A machine-learned model estimated all of the following values to approximate the stated functional; they are not calculations or measurements. Some random noise has been added.

Method: ML-HSE06; property: binding energy (separated minus paired, all defects neutral); structure: the 1NN complex of the P_O substitutional defect with a single Cl atom replacing O in TiO2 (P42/mnm); value: about 1.5 eV.
What does ML-HSE06 give for the pair stabilization energy (energy saved by combining two neutral defects into a neutral complex) of the 1NN complex of the Si_O substitutional defect with a single Ga atom replacing Zn in ZnO? 0.8 eV.
The ML-HSE06 prediction for the neutral-pair binding energy of a complex of Ag on the Hf sublattice and the B_i defect at nearest-neighbour separation in Hf0.5Zr0.5O2 in hafnia's polar orthorhombic form, with Hf and Zr in alternate (001) planes is 6.0 eV.
The ML-HSE06 value of the pair dissociation energy (energy needed to split the neutral pair into isolated neutral defects) for a single Zn interstitial directly beside one Al atom in an interstitial position in cuprite Cu2O is about 2.12 eV.
For the pair dissociation energy (energy needed to split the neutral pair into isolated neutral defects) for Ga occupying one Te site immediately neighbouring a vacancy left by a missing Te atom in monolayer MoTe2, the ML-HSE06 value is 0.89 eV.
Property: binding energy (neutral pair relative to its separate neutral parts, positive if bound); system: a complex of one W atom in an interstitial position and the Cu interstitial at nearest-neighbour separation in β-Ga2O3; ML-HSE06 value: -0.2 eV.
The ML-HSE06 number for the pair binding energy (energy of the isolated neutral defects minus that of the neutral pair) of substitutional La on the Ga site immediately neighbouring vanadium substituting for Ga in InGaZnO4 is 0.7 eV.
We report the ML-HSE06 pair binding energy (neutral charge states, negative if unbound) for the nearest-neighbour pair of N at a site normally held by O and the Bi_Hf substitutional defect in monoclinic HfO2 as 3.6 eV.
In ML-HSE06, the pair binding strength (energy by which the neutral pair lies below its separate neutral constituents) associated with a pair of adjacent defects in bixbyite Sc2O3 comprising one Cl atom in an interstitial position and one Li atom in an interstitial position is 4.6 eV.
The ML-HSE06 number for the pair binding energy of a single Si vacancy immediately neighbouring Zn substituting for Si in 3C-SiC (remark: all defects neutral) is 0.7 eV.
Going by ML-HSE06, the neutral binding energy (referenced to the two isolated neutral defects, positive if pairing is favoured) for the H interstitial directly beside one Na atom in an interstitial position in La2O3 (P-3m1) should be 1.3 eV.
The predicted defect-defect binding energy for the Al interstitial with the F interstitial as its nearest neighbour in zinc-blende GaSb (remark: all defects neutral), using ML-HSE06, is 1.5 eV.
In ML-HSE06, the pair binding energy (energy of the isolated neutral defects minus that of the neutral pair) associated with a complex of an interstitial Pd atom and the Cl_i defect at nearest-neighbour separation in rutile TiO2 is about 2.3 eV.
System: zinc-blende GaSb containing substitutional W on the Ga site and the Hf_i defect as nearest neighbours; functional: ML-HSE06; pair binding energy (energy of the isolated neutral defects minus that of the neutral pair): 1.8 eV.
The pair dissociation energy (energy needed to split the neutral pair into isolated neutral defects) for a pair of adjacent defects in rutile TiO2 comprising the Bi-on-O substitution and Ba occupying one Ti site, according to ML-HSE06, is 4.47 eV.
The pair stabilization energy (energy saved by combining two neutral defects into a neutral complex) for W occupying one Hf site and a vacancy on the Hf sublattice on neighbouring sites in HfO2 (Pca21), according to ML-HSE06, is about 2.5 eV.
